Machine-learned estimates follow: all values approximate what the named method would give, and none is a calculation or measurement. Some random noise has been added.

Note that the ML-estimated r2SCAN relaxed separation energy per unit area for Ta(110) on rock salt-type NaCl(001) with 5.8 chromium atoms per square nanometre where the two meet (remark: not checked against measurements) is 0.33 J/m².
The predicted binding energy (positive if they attract) (between neutral defects) for the Au_Ge–Au_Ge pair in diamond-cubic germanium (Fd-3m), using ML-estimated HSE06, is 0.4 eV.
The short answer is that the ML-estimated r2SCAN work of separation (relaxed separated slabs minus the joined interface, per unit area, with the impurity on its preferred side) for the W(110)/HfO2(001) (baddeleyite type) interface after the addition of 4.4e14 nitrogen atoms per square centimetre (remark: not checked against measurements) is about 1.4 J/m².
For a complex of substitutional Pd on the Zr site and a native O interstitial (Pd_{Zr}–Oᵢ) in ordered Hf₀.₅Zr₀.₅O₂ (#7, an ordered alloy), we find the ML-estimated HSE06 E_b (energy released on pairing) for neutral defects to be 0.86 eV.
At the ML-estimated HSE06 level, the binding energy (positive if they attract) (between neutral defects) for the Cu-Bi pair (Cu_i–Bi_Mg) in rock-salt MgO is 1.53 eV.
The ML-estimated r2SCAN prediction for the relaxed work of separation (cost per unit area of detaching the film, with the impurity on the more favourable face) of Ag(111) on HfO2(111) (baddeleyite type) with an amount of fluorine equivalent to 0.43 ML trapped beneath the film (remark: not checked against measurements) is 1.4 J/m².
The table lists the ML-estimated r2SCAN dopant segregation energy (best interface site relative to the semiconductor interior, negative if the interface is preferred) for a single nickel interstitial located at the Si(111)/PtGe boundary (remark: an idealized interface) as about -1.4 eV.
Based on ML-estimated r2SCAN, the minimum segregation energy (interface minus semiconductor interior, at the most favourable site) for interstitial gold at the boundary between Si(110) and a film of Mo3Ga (remark: an idealized interface) is estimated at -2.2 eV.
System: Cr(110) on wurtzite-type ZnO(10-10) with an amount of nitrogen equivalent to 0.88 ML trapped beneath the film (remark: not checked against measurements); functional: ML-estimated r2SCAN; work of separation (relaxed, with the impurity staying on whichever surface gives the lower energy): 0.5 J/m².
In ML-estimated HSE06, the complex binding energy for neutral pair from neutral constituents (positive = bound) associated with a zirconium–molybdenum defect pair (Zr_i–Mo_i) in Si-I is 0.9 eV.
If ML-estimated HSE06 is used for a Ba–P defect pair (Ba_Si–P_Ge) in zinc-blende SiGe (chemically ordered alloy), the resulting binding energy for neutral defects (positive means attraction) is 2.04 eV.
For Se(O)–Oᵢ in alpha-quartz SiO₂ (P3₂21, #154), the association energy for neutral pair from neutral constituents (positive if bound) expected from ML-estimated HSE06 is 1.2 eV.
For the relaxed work of separation for fluorite-type ThO2(111) coated with W(110), with oxygen at an areal density of 5.5 nm^-2 at the boundary (remark: not checked against measurements), the ML-estimated r2SCAN value is 0.9 J/m².
Modelling Cl on Se's site next to interstitial Cr in zinc-blende ZnSe (F-43m) with ML-estimated HSE06, one finds that the binding energy Eb (neutral pair from neutral constituents, energy released on pairing) is 0.53 eV.
ML-estimated r2SCAN predicts the best-site segregation energy for an extra nickel atom between lattice sites at an interface site in the VPt2/Si(110) stack (remark: an idealized interface) to be about -1.7 eV.
Entry for the (Pd(Sn) + Al(Sn)) complex in α-SnO (P4/nmm): ML-estimated HSE06 binding energy E_b (energy released on pairing) for neutral defects = about 0.7 eV.
